Neural-network predictions for real and hypothetical materials (not first-principles results)

Within ML-DFT (r2SCAN), Co5Si9P (space group Pmma, #51) is found to have a plasma frequency ω_p of 4.08 eV.

Within ML-DFT (r2SCAN), TaAu2Ag (space group P4/mmm, #123) is found to have a plasma frequency ω_p of 6.44 eV.

Within ML-r2SCAN, from the Fermi surface, AgAl4 (space group I4/mmm) is found to have a directionally averaged Drude plasma energy of 9.03 eV.

Ac4VGeRhSe4 (space group P-6m2) was studied in ML-r2SCAN+rVV10, where its plasma frequency ω_p equals 1.51 eV.

Within ML-DFT (r2SCAN), TiCo6Ge6 (space group P6/mmm, #191) is found to have a plasma frequency ω_p of 2.98 eV.

Within ML-r2SCAN+rVV10, BeHf2Se6 (space group C2/m, #12) is found to have a plasma frequency ω_p of 2.14 eV.

Within ML-DFT (r2SCAN), NaPd2Si2 (space group Imm2) is found to have a plasma frequency ω_p of 4.27 eV.

RhAu2 (space group Pnma, #62) was studied in ML-DFT (r2SCAN), where its plasma frequency ω_p equals 3.94 eV.

Within ML-DFT (r2SCAN), La12Fe6Zn (space group Im-3, #204) is found to have a plasma frequency ω_p of 1.87 eV.

Within ML-DFT (r2SCAN), Ba2Mg5Sn3 (space group Ibam, #72) is found to have a plasma frequency ω_p of 2.09 eV.

Within ML-DFT (r2SCAN), YIn2Al2 (space group I4/mmm, #139) is found to have a plasma frequency ω_p of 5.43 eV.

Within ML-DFT (r2SCAN), W5AuBi (space group I4/mmm, #139) is found to have a plasma frequency ω_p of 3.90 eV.